A fitted model's guesses (not simulated directly)

ML-HSE06 run on CsSbO3 [P-3] finished: predicted bandgap energy = 4.46 eV
ML-DD-r2SCANH run on Ru3O3F8 [C2/c] finished: predicted bandgap energy = 1.92 eV